Read every value below as a machine-learned estimate of what the stated method would give, not as a calculation or measurement. Some random noise has been added.

The binding energy E_b (positive means attraction) for neutral pair from neutral constituents that ML-HSE06 hybrid DFT assigns to Ti(i)-Zn(Ga) in wurtzite GaN (P63mc, #186) is 4.4 eV.
ML-r2SCAN+rVV10 | an overlayer of Cr (110) on NaF (001) with 8.0 atoms/nm² of F at the buried interface (remark: this method failed a lab check: a work of adhesion's change between two substrates) | relaxed interfacial work of separation | 0.32 J/m2
Estimated segregation energy (negative when the best interface site is more stable than a site inside the semiconductor) for an interstitial N atom at the plane of contact between Ti5Si3 and Ge (110) (remark: an idealized interface) (ML-r2SCAN meta-GGA): about -3.28 eV.
At the ML-r2SCAN meta-GGA level, the relaxed work of separation for In (101) in contact with Al-terminated Ta2AlC (0001) across an interface containing B at a dose of 1.3e15 cm^-2 (remark: not checked against measurements) is about 0.7 J/m2.
In the ML-HSE06 hybrid DFT description of B_Ti–Ta_Ti in rutile titanium(IV) oxide, the binding energy (positive if they attract) (between neutral defects) is about 3.12 eV.
The ML-r2SCAN meta-GGA prediction for the segregation energy (negative when the best interface site is more stable than a site inside the semiconductor) of one Cu atom in an interstitial position at an interface site in the Ir/Si (110) stack (remark: an idealized interface) is -0.7 eV.
For reference, the ML-HSE06 hybrid DFT binding energy E<sub>b</sub> (isolated defects minus complex) for neutral defects for P<sub>Sr</sub>–P<sub>O</sub> in tetragonal SrTiO<sub>3</sub> is 2.6 eV.
For the Ca (111)/B-terminated W2B (001) junction incorporating 6.5 atoms of H per square nanometre (remark: not checked against measurements), the film-substrate work of separation (including relaxation, with the impurity remaining on the surface where it is more stable) expected from ML-r2SCAN meta-GGA is about 1.51 J/m2.
System: the (F_i–H_i) defect complex in zinc blende Si0.5Ge0.5 (ordered arrangement of the alloy atoms); functional: ML-HSE06 hybrid DFT; pairing energy for neutral pair from neutral constituents (energy cost of separating the pair): 1.17 eV.
For interstitial Cu placed at the LaSi2 (ThSi2 type)-on-SiGe (100) interface (remark: an idealized interface), the ML-r2SCAN meta-GGA bulk-to-interface segregation energy is -2.19 eV.
The predicted E_bind (positive means attraction) for neutral pair from neutral constituents for the manganese interstitial paired with substitutional scandium in diamond cubic Si, using ML-HSE06 hybrid DFT, is 2.2 eV.
In ML-HSE06 hybrid DFT, the pair binding energy (energy cost of separating the pair) for neutral pair from neutral constituents associated with O on Si's site next to interstitial N in diamond cubic Si (Fd-3m) is 2.3 eV.
Checked the ML-HSE06 hybrid DFT total binding energy (energy released on assembling the neutral cluster from isolated neutral defects) for the Se2B2V cluster in diamond cubic Si and got 7.03 eV.
Checked the ML-HSE06 hybrid DFT E_b (isolated defects minus complex) for neutral pair from neutral constituents for Se_{As}–Cr_{i} in CuAu-I ordered In0.5Ga0.5As (No. 115, ordered alloy) and got about 0.06 eV.
ML-HSE06 hybrid DFT | a Bi–Cd defect pair (Bi$_\text{Si}$–Cd$_\text{Si}$) in diamond cubic silicon (Fd-3m) | binding energy E$_{b}$ for neutral pair from neutral constituents (energy cost of separating the pair) | 2.0 eV
For a system consisting of the interface between Ba (110) and MgO (001) containing Cl at 0.83 monolayer coverage (remark: this method failed a lab check: a work of adhesion's change between two substrates), the ML-r2SCAN+rVV10 relaxed work of adhesion is 0.4 J/m2.
